All values below are estimates from a machine-learned model of what the named method would give, not calculations or measurements. Some random noise has been added.

Within the ML-HSE06 approximation, the pairing energy for neutral pair from neutral constituents (> 0 is attractive) for a C–Zn defect pair (C_Ge–Zn_Ge) in diamond-cubic germanium (Fd-3m) takes the value about 0.94 eV.
System: the Ta(110)/Al-terminated Ti₂AlN(0001) interface after the addition of 0.40 ML of silicon (remark: this method has passed no lab check, and failed one on pairs that react); functional: ML-r2SCAN+rVV10; relaxed work of separation: 2.8 J/m².
The interface segregation energy (lowest-energy interface site minus semiconductor bulk site) that ML-r²SCAN assigns to an extra silver atom between lattice sites at the interface that Si(001) forms with TiCu (remark: an idealized interface) is -2.3 eV.
Note on Zn(0001) on SrMoO₄(001) with hydrogen at a dose of 5.7e14 cm^-2 where the two meet (remark: this method failed a lab check: a work of adhesion's change between two substrates): relaxed work of adhesion with ML-r2SCAN+rVV10 is 0.4 J/m².
For a system consisting of the complex formed by an interstitial tantalum atom and boron on the silicon site (Taᵢ–B_Si) in zinc-blende Si₀.₅Ge₀.₅ (F4̄3m, alloy with ordered site occupancy), the ML-HSE06 pairing energy for neutral defects (energy cost of separating the pair) is 1.6 eV.
[ML-r²SCAN] The relaxed film-substrate work of separation for Au(111) on Sc₂O₃(110) with zirconium at 1.00 monolayer coverage between them (remark: not checked against measurements) is 1.8 J/m².
The ML-HSE06 result for the E_b for neutral pair from neutral constituents (> 0 is attractive) of Ba on Cu's site next to Bi on O's site in Cu2O (Pn-3m) is about 0.4 eV.
For the best-site segregation energy (interface minus semiconductor interior) for interstitial zirconium at the YAu (relaxed from COD 1510318)/Si(110) interface (remark: an idealized interface), the ML-r²SCAN value is -1.37 eV.
